A fitted model's guesses for real and hypothetical materials (not calculations).

Sn₂Sb₂O₅ in Cmce, no. 64
functional: ML-r2SCAN+rVV10
formation energy: -1.38 eV per atom

RbSrBr3 in Cmcm
functional: ML-DFT-r2SCAN
formation energy: -2.26 eV per atom